Machine-learning estimates, not calculations

estimated r2SCAN+rVV10 predicts that a niobium nitride (100) [Fm-3m]/LaMg2(100) [Fd-3m] stack has a work of separation of 2.04 J m-2.
estimated r2SCAN+rVV10 predicts that a zirconium diboride (0001) [P6/mmm]/HfMo2(111) [Fd-3m] stack has a work of separation of 8.12 J m-2.